Machine-learning estimates, not calculations

P63/mmc Pt2B(0001) on P3121 AlPO4(0001) was studied in ML-predicted r²SCAN+rVV10 (remark: this method failed a lab check: work of separation), where its work of separation per unit area equals 1.21 J/m2.
LaPb3(111) on top of Ba3Nb2O8(0001) was studied in ML-predicted r²SCAN+rVV10 (remark: this method failed a lab check: work of separation), where its work of separation per unit area equals 0.54 J/m2.
ScAl3(111) on top of ThSe(100) was studied in ML-predicted r²SCAN+rVV10, where its work of separation per unit area equals 1.51 J/m2.
Be(0001)/Zr-terminated SrZrO3(010) was studied in ML-predicted r²SCAN+rVV10 (remark: this method failed a lab check: a work of adhesion's change between two substrates), where its interface separation energy equals 1.22 J/m2.
Within ML-predicted r²SCAN+rVV10, Ti5Al2C3(0001) on top of Pm(0001) is found to have a work of separation per unit area of 2.85 J/m2.
Within ML-predicted r²SCAN+rVV10, TiGe2(111) on top of VB(001) is found to have a work of separation per unit area of 3.73 J/m2.
Within ML-predicted r²SCAN+rVV10, P4/mmm CoPt(001) on Fddd SrN6(001) (remark: this method failed a lab check: work of separation) is found to have a work of separation per unit area of 1.33 J/m2.
Pm-3m MgAg(110) on I41md NbAs(103) was studied in ML-predicted r²SCAN+rVV10, where its work of separation per unit area equals 1.73 J/m2.
Within ML-predicted r²SCAN+rVV10, TiSi2(111) [Fddd] on top of AlTi4N3(0001) is found to have a work of separation per unit area of 3.95 J/m2.
Cu(111)/LiF(001) was studied in ML-predicted r²SCAN+rVV10 (remark: this method failed a lab check: a work of adhesion's change between two substrates), where its interface separation energy equals 0.36 J/m2.
I4/mmm Mn2Au(110) on Im-3m Nb(110) was studied in ML-predicted r²SCAN+rVV10, where its work of separation per unit area equals 3.51 J/m2.
Within ML-predicted r²SCAN+rVV10, ZnSe(110) on top of AgAlO2(10-10) is found to have a work of separation per unit area of 0.63 J/m2.
Within ML-predicted r²SCAN+rVV10, Sr(001) on Na2O(110) (antifluorite structure) (remark: this method failed a lab check: a work of adhesion's change between two substrates) is found to have an interface separation energy of 0.98 J/m2.
VTc(100) on top of c-BN(110) was studied in ML-predicted r²SCAN+rVV10 (remark: this method failed a lab check: work of separation), where its work of separation per unit area equals 2.73 J/m2.
Within ML-predicted r²SCAN+rVV10, PaIr3(100) on top of Bi2Al4O9(001) (remark: this method failed a lab check: work of separation) is found to have a work of separation per unit area of 1.93 J/m2.
Within ML-predicted r²SCAN+rVV10, Cu(110) on top of YN(100) (remark: this method failed a lab check: work of separation) is found to have a work of separation per unit area of 1.77 J/m2.
Ga(010) on GeO2(0001) (quartz structure) was studied in ML-predicted r²SCAN+rVV10 (remark: this method failed a lab check: a work of adhesion's change between two substrates), where its interface separation energy equals 0.3 J/m2.
Within ML-predicted r²SCAN+rVV10, V(110)/BeO(11−20) (remark: this method failed a lab check: a work of adhesion's change between two substrates) is found to have an interface separation energy of 1.52 J/m2.
Within ML-predicted r²SCAN+rVV10, NbB2(11-20) on top of ScPt3(111) is found to have a work of separation per unit area of 4.19 J/m2.
Fm-3m Rh2P(111) on Cmcm VB(001) was studied in ML-predicted r²SCAN+rVV10, where its work of separation per unit area equals 3.76 J/m2.
Pd4S(001) on top of Ni3Sn4(100) was studied in ML-predicted r²SCAN+rVV10, where its work of separation per unit area equals 3.56 J/m2.
Ti3Se4(10-10) on top of SrF2(110) was studied in ML-predicted r²SCAN+rVV10 (remark: this method failed a lab check: work of separation), where its work of separation per unit area equals 0.75 J/m2.
Within ML-predicted r²SCAN+rVV10, Fm-3m Cu(111) on Pmc21 AlGaN2(100) [wurtzite (11-20)] (remark: this method failed a lab check: work of separation) is found to have a work of separation per unit area of 1.79 J/m2.
Within ML-predicted r²SCAN+rVV10, Nb3Pt(110) on top of β-W(110) is found to have a work of separation per unit area of 7.29 J/m2.
Within ML-predicted r²SCAN+rVV10, Sr4As2O(001) on top of SrSi6N8(100) is found to have a work of separation per unit area of 2.04 J/m2.
I4/m Nb5Se4(110) on P213 PdGa(100) was studied in ML-predicted r²SCAN+rVV10, where its work of separation per unit area equals 1.32 J/m2.
Within ML-predicted r²SCAN+rVV10, RbLuSe2(11-20) on top of LaAsTe(101) is found to have a work of separation per unit area of 0.58 J/m2.
Within ML-predicted r²SCAN+rVV10, ε-GaSe(0001) on top of cubic GaN(111)A is found to have a work of separation per unit area of 0.56 J/m2.
Pm-3m CoGa(110) on Fm-3m MgSe(100) was studied in ML-predicted r²SCAN+rVV10 (remark: this method failed a lab check: work of separation), where its work of separation per unit area equals 0.71 J/m2.
Cu2SnS3(010) on top of AlGaAs2(100) [zincblende (110)] was studied in ML-predicted r²SCAN+rVV10, where its work of separation per unit area equals 1.76 J/m2.
Within ML-predicted r²SCAN+rVV10, BaAu2P4(011) on top of BAs(111)B is found to have a work of separation per unit area of 1.59 J/m2.
Within ML-predicted r²SCAN+rVV10, Ti2N(110) on top of monoclinic MoO2(10-1) is found to have a work of separation per unit area of 3.58 J/m2.